Crystal; Symmetry; Method; Remark; Result
La₂Y₃Mg₃Zr₄Ag; Pmma; ML-r²SCAN; -; bulk modulus 51.4 GPa
Rh₂Ca₃Sb(100) slab; Pma2; an ML model of the study of adsorption in HSE06 (starting from r2SCAN's structures); -; HSE06-calculated hydrogen adsorption energy ΔE_H -0.90 eV
K₂HBr; P4̄3m; ML-r2SCAN+rVV10; -; hole effective mass 5.9 m0
Si0.875Ge0.125/Si0.25Ge0.71875Sn0.03125 on In0.25Al0.75P(110); -; ML-HSE06 + spin-orbit coupling; this method failed a lab check; ΔEc (Si₀.₂₅Ge₀.₇₁₈₇₅Sn₀.₀₃₁₂₅ relative to Si₀.₈₇₅Ge₀.₁₂₅) 0.23 eV